ML-r2SCAN meta-GGA predicts that MnSc2O4 (Imma) has a predicted band gap Eg of 1.90 eV.
ML-r²SCAN+rVV10 predicts that Co1 Fe1 Li3 S4 (P1) has a predicted band gap Eg of 0.69 eV.
ML-r2SCAN meta-GGA predicts that Al1 Cr1 Zr1 (Amm2) has a predicted band gap Eg of 0.00 eV.
ML-r²SCAN+U gives Fe9 H1 Mg2 O18 (Cc) a predicted band gap Eg of 0.52 eV.